Rough figures, taken from calculations and perturbed at random

crystal  symmetry  case  method  remark  result
GaN (gallium mononitride)  -  complex of As at the N position and F at the N position  approximate HSE06  -  (2+/0) CTL above the VBM 2.47 eV
Si (elemental silicon)  -  complex of substitutional Au and substitutional P  approximate HSE06  -  (0/−) CTL above the VBM 0.83 eV
2H-molybdenum(IV) sulfide  P6₃/mmc  complex of C at the S position and F at the S position  approximate HSE06  -  (−/2−) CTL above the VBM 0.79 eV
bixbyite indium sesquioxide  -  complex of C at the O position and Sn at the In position  approximate HSE06  C_O–Sn_In(+7) has rearranged away from the named sites; C_O–Sn_In(+7) may not be converged; C_O–Sn_In(+5) may not be converged  (7+/5+) CTL above the VBM 0.12 eV
ferroelectric orthorhombic hafnium dioxide  -  complex of Zr at the Hf position and an O vacancy  approximate HSE06  -  (0/−) CTL above the VBM 5.25 eV
4H-SiC  P63mc  Sc on Si's site next to interstitial F  approximate HSE06  -  (0/2−) CTL above the VBM 1.81 eV
bixbyite yttrium(III) oxide  -  complex of Ca at the Y position and N at the O position  approximate HSE06  -  (+/−) CTL above the VBM 2.25 eV
alpha-Al2O3  R-3c  C on Al's site next to Zn on Al's site  approximate HSE06  -  (3+/2+) CTL above the VBM 0.35 eV